Rough figures, taken from calculations and perturbed at random

Compound & Case & Functional & Result \\
\hline
monoclinic hafnium(IV) oxide & substitutional indium on the hafnium site paired with substitutional tantalum on the hafnium site (In$_{\mathrm{Hf}}$–Ta$_{\mathrm{Hf}}$) & approximate DFT-HSE06 & binding energy (positive if they attract) (In_Hf(0) + Ta_Hf(+1) → In_Hf–Ta_Hf(+1)) 0.12 eV \\
alpha-quartz silicon(IV) oxide & substitutional fluorine on the oxygen site paired with a silicon vacancy (F$_{\mathrm{O}}$–V$_{\mathrm{Si}}$) & approximate DFT-HSE06 & binding energy (positive if they attract) (F_O(+1) + v_Si(0) → F_O–v_Si(+1)) 3.34 eV \\
elemental silicon (Si) & arsenic substitutional paired with the carbon interstitial (As$_{\mathrm{Si}}$–C$_{\mathrm{i}}$) & approximate DFT-HSE06 & binding energy (positive if they attract) (between neutral defects) 0.49 eV \\